Surrogate-model predictions for known or invented materials (not simulated directly):

compound & theory & remark & electron injection barrier [eV] \\
\hline
HfC/CdS(10-10) contact & ML-r²SCAN with HSE06 band edges & this method failed a lab check & 0.08 \\
PtAl2/Ge(111) contact & ML-r²SCAN with HSE06 band edges & this method failed a lab check & 0.69 \\
NbGe2 on ZnO(000-1) & ML-r²SCAN with HSE06 band edges & this method failed a lab check & 0.21 \\
CaAg/CdS(000-1) contact & ML-r²SCAN with HSE06 band edges & this method failed a lab check & -0.18 \\
PdSn on GaAs(110) & ML-r²SCAN with HSE06 band edges & this method failed a lab check & 0.74 \\
ScSb/InP(001) contact & ML-r²SCAN with HSE06 band edges & this method failed a lab check & 0.22 \\
IrGa on Ge(001) & ML-r²SCAN with HSE06 band edges & this method failed a lab check & 0.61 \\
NiAl/Si(111) contact & ML-r²SCAN with HSE06 band edges & this method failed a lab check & 0.51 \\
YIn3/Ge(001) contact & ML-r²SCAN with HSE06 band edges & this method failed a lab check & 0.26 \\
ErBi/AlGaSb2(001) contact & ML-r²SCAN with HSE06 band edges & this method failed a lab check; 4f levels left out & 0.41 \\
V on ZnO(0001) & ML-r²SCAN with HSE06 band edges & this method failed a lab check & -0.56 \\
NiAs/F-terminated diamond(110) contact & ML-r²SCAN with HSE06 band edges & this method failed a lab check & 1.04 \\
Sb on AlGaN2(0001) & ML-r²SCAN with HSE06 band edges & this method failed a lab check & 1.30 \\
Rh2Si/GaN(000-1) contact & ML-r²SCAN with HSE06 band edges & this method failed a lab check & 1.05 \\
HfNi2Si2/InGaAs2(001) contact & ML-r²SCAN with HSE06 band edges & this method failed a lab check & 0.00 \\
Ca5Sb3/InP(001) contact & ML-r²SCAN with HSE06 band edges & this method failed a lab check & 0.08 \\
ZrZn2/Ga2AsSb(001) contact & ML-r²SCAN with HSE06 band edges & this method failed a lab check & 0.02 \\
LaGa2/AlN(0001) contact & ML-r²SCAN with HSE06 band edges & this method failed a lab check & 2.28 \\
Nb3Te4 on CdS(000-1) & ML-r²SCAN with HSE06 band edges & this method failed a lab check & 0.55 \\
Y2C/diamond(001) contact & ML-r²SCAN with HSE06 band edges & this method failed a lab check & 4.22 \\
Y3Au2/ZnSe(001) contact & ML-r²SCAN with HSE06 band edges & this method failed a lab check & 0.48 \\
NbPt2 on InGaAs2(001) & ML-r²SCAN with HSE06 band edges & this method failed a lab check & -0.01 \\
ScP/H-terminated diamond(110) contact & ML-r²SCAN with HSE06 band edges & this method failed a lab check & 4.61 \\
NbN/Si(111) contact, with Se segregation & ML-r²SCAN with HSE06 band edges & this method failed a lab check & 0.42 \\